Co2FeSi(100) [Fm-3m]/HfO2(001) [Pbca]; ML-r2SCAN+rVV10 with HSE06 band edges (remark: this method failed a lab check); electron Schottky barrier: 1.71 eV
Hf2PbGa3 (space group P63/mmc, No. 194), (11-20) face; ML-r2SCAN; work function: 4.22 eV
MgS2 (space group Pa-3, No. 205), (100) face, from the bulk band edges; ML-r2SCAN; ionization energy: 5.90 eV
SrCoSi2 (space group Cmcm); ML-r2SCAN; E_form: -0.40 eV atom⁻¹
ScTi3N (space group Pm-3m, No. 221), (100) face; ML-r2SCAN; surface energy per unit area: 1.65 J m-2
Ba4Sr12Si3GeSb16 (space group P4/n, No. 85); ML-r2SCAN+rVV10; G-modulus: 21.3 GPa
Hf2TiC3 (space group P-3m1), (0001) surface; ML-RPBE; CH3 adsorption energy using the revised PBE functional of Hammer, Hansen and Nørskov: -0.08 eV
K3AsF6 (space group P21/c, No. 14); ML-r2SCAN; hole effective mass mh*: 11.8 m_0